Task: estimate the ML-r2SCAN+rVV10 with HSE06 band edges result for baddeleyite-structured ZrO2(001) with an Os(0001) overlayer.
Answer: electron Schottky barrier 1.7 eV